Estimates for ideal, clean interfaces

L21 Co2MnAl(100) covered by fcc Pt(100) by surrogate r2SCAN+rVV10 → interface separation energy 6 J/m²
rock-salt KF(100) covered by orthorhombic Ir2Si(001) by surrogate r2SCAN+rVV10 (remark: this method failed a lab check: work of separation) → interface separation energy 0.4 J/m²